Estimates, from a fitted model

Columns: ML-estimated melting point [K]; ML-estimated enthalpy of formation [eV/at.]
BaKP | 1245 -0.9
Br5Na2Pr | 806 -2.1
I6LaTl3 | 747 -1.1
CGa2 | 1156 0.12
CdO6STe | 985 -1.4
P9Ag13 | 966 -0.01
cesium selenide | 919 -1.3
Cl3FeI9La3 | 833 -1.7
B3Hf4Nd7O23 | 2208 -3.7
Tl2Sn(NbSe3)2 | 1119 -0.68
CoHf2 | 1540 -0.35
La26Fe8In9 | 1010 -0.32
CdGeNa2S4 | 1098 -1.0
Ba3F12Fe2 | 1080 -3.4
Ge2La3 | 1685 -0.9
F3KSr [Pm-3m, #221] | 1374 -3.7